Neural-network predictions for real and hypothetical materials

ML-r2SCAN run on (0001) RaGeTeO6 surface (P-6c2) finished: IP = 4.0 eV
ML-r2SCAN run on (1 1 1) PbCuBaClF8 surface (P21/c) finished: IP = 7.8 eV
ML-r2SCAN+U run on (0 1 0) NiSc2BaO5 surface (Immm) finished: IP = 5.6 eV
ML-r2SCAN+rVV10 run on (0 0 1) TiSc2Na2Se6 surface (C2/m) finished: IP = 3.2 eV
ML-r2SCAN run on (0 0 1) CuAgSe2 surface (P21/c) finished: IP = 5.0 eV
ML-r2SCAN run on (1 0 1) Hf2RbN3 surface (I4/mmm) finished: IP = 2.8 eV
ML-r2SCAN run on (1 0 -2) trizinc tellurate surface (P21/c) finished: IP = 6.7 eV
ML-r2SCAN run on LiCa4B3N6 (Im-3m), (211) surface finished: IP = 3.3 eV
ML-r2SCAN+U run on K2CoSi3O8 (P1), (210) surface finished: IP = 4.8 eV
ML-r2SCAN+rVV10 run on (11-20) ordered Cd0.5Zn0.5Se0.5S0.5 surface (P3m1) finished: IP = 6.1 eV
ML-r2SCAN+rVV10 run on (1 1 2) CdLiAsO4 surface (Cmcm) finished: IP = 7.3 eV
ML-r2SCAN+rVV10 run on (1 0 -1) Nb2ZrO7 surface (C2/c) finished: IP = 7.5 eV